According to an ML model of a dielectric-dependent hybrid with spin–orbit coupling, a β-(InxGa1−x)2O3 (x = 0.25)/β-Al0.25In0.5Ga1.25O3 heterostructure, strained to β-In0.5Ga1.5O3 (001) (remark: this method failed a lab check) has a hole barrier from the first layer into the second of -0.07 eV.

According to ML-r2SCAN, amorphous ZrO2 with an Os3Y metal gate (remark: a learned potential made the glass) has a unrelaxed work of separation of 3.36 J/m².

According to ML-r2SCAN, Zr and Fe on each other's sites in Zr2FeGa3 (P63/mmc) (charge: 0) has an energy to exchange two nearby atoms of 1.63 eV.

According to ML-HSE06, LaAgSn (P-62m) has an estimated band gap of 0.00 eV.

According to ML-r²SCAN+rVV10, amorphous Se0.71Ag0.12In0.11As0.06 (remark: a learned potential made the glass) has a Young's modulus of 24.2 GPa.

According to ML-r²SCAN+rVV10 with HSE06 band edges, the orthorhombic V2B3(010)/hexagonal Al5C3N(0001) contact (remark: this method failed a lab check) has an electron barrier of 0.49 eV.

According to ML-r²SCAN+rVV10, NdCrI3 (C2/m) has a mean lattice thermal conductivity with one isotope of each element at 300 K by the Boltzmann equation in r2SCAN of 1.03 W/(m K).

At the ML-r²SCAN+rVV10 with HSE06 band edges level, the orthorhombic perovskite-type LaInO3(001)–Pt(111) interface shows an electron barrier of 2.18 eV.

According to ML-r²SCAN+rVV10, P63/mmc Mg(0001) on P6422 TaSi2(0001) (remark: this method failed a lab check) has a work of separation of 2.20 J/m².

At the ML-HSE06 level, V3In2Cu6AgO12 (C2/c) shows an estimated band gap of 2.01 eV.

According to ML-vdW-DF-cx, GdBi7Sb4O12 (I-4m2) has a formation energy of -1.31 eV per atom.

At the ML-r²SCAN+rVV10 level, amorphous Si0.8Zr0.08Ca0.07Zn0.05O1.88 (remark: a learned potential made the glass) shows a density of 2.60 g/cm³.